A fitted model's guesses for possibly hypothetical materials

| Compound | Space group | Theory | Remark | Result |
|---|---|---|---|---|
| silicon aluminum oxynitride glass (Al/(Si+Al) = 0.27, N/(N+O) = 0.1) | - | ML-r²SCAN | a learned potential made the glass | ΔEf -2.72 eV per atom |
| amorphous HfO2 with a MoNb metal gate | - | ML-r²SCAN | a learned potential made the glass; this method failed a lab check | effective metal work function 3.78 eV |
| BaFe2Ge2O8 | C2/c, monoclinic | ML-r²SCAN | - | hole effective mass mh* 18.1 m_0 |
| Sn(100) on olivine-structured BeAl2O4(100) | - | ML-r2SCAN+rVV10 with HSE06 band edges | - | φBn 4.97 eV |